Compound; Space group; Case; Method; Remark; Result
Bi₂₉Te₇Pt₉O₄; No. 157; -; ML-DFT-r2SCAN; -; minimum unscreened plasma energy over polarizations 1.40 eV
ZnMoO2F4; Pmn21; -; ML-r2SCAN+rVV10; -; estimated E_g^SOC 3.40 eV
Si2B2C7N14; P1; at 300 K; ML-DFT-r2SCAN; -; median relaxation time of heat-carrying phonons 7.6 ps
BaBi₄Ti₄O₁₅; No. 8; -; ML-DFT-r2SCAN; -; estimated smallest valence-to-conduction band separation at the same k-point 3.03 eV
Sr4BiSi2; I-42d; -; ML-r2SCAN+rVV10; -; interband imaginary permittivity ε″ at 0.75 eV 7.4
KGa(CO3)2; R-3; -; ML-DFT-r2SCAN; -; shear wave velocity 3.21 km s⁻¹
Be₂Sn₂Sb₃P; No. 5; vanadium replacing Be; ML-DD-RSH-CAM; further charges may be stable; trap depth E_c − E_t (0/-1) 0.02 eV
Lu7Al7VInAg8; C2/m; -; ML-DFT-r2SCAN; -; interband imaginary permittivity ε″ at 5 eV 6.39
Lu₂NiO₄; No. 63; -; ML-DFT-r2SCAN; -; estimated smallest valence-to-conduction band separation at the same k-point 1.91 eV
MoO(PO₄); No. 62; temperature: 300 K; ML-r2SCAN+U; -; lattice thermal conductivity along the c axis 4.1 W/m-K
Cs3Na2Cl5; Immm; -; ML-r2SCAN+rVV10; -; energy separation between the two lowest conduction bands 0.71 eV
P63/mmc AlTi4N3(0001) on P4132 Nb3Al2C(100); -; -; ML-r2SCAN+rVV10; -; work function difference (AlTi₄N₃ minus Nb₃Al₂C) 0.79 eV